{"formula": "monoclinic Gd2La9O30Sc9", "sg": "P2_1/m", "xc": "ML-r2SCAN", "shear elastic modulus [GPa]": 75}
{"formula": "triclinic Al7Ca6ClO16", "sg": "P-1", "xc": "ML-r2SCAN", "average electron effective mass [m_e]": 0.48}
{"formula": "orthorhombic GaNdNi", "sg": "Pnma", "xc": "ML-r2SCAN", "incompressibility [GPa]": 87}
{"formula": "YZr2Rh3", "sg": "P4/mmm", "case": "(101) surface", "xc": "ML-RPBE", "E_ad of H using RPBE [eV]": -0.64}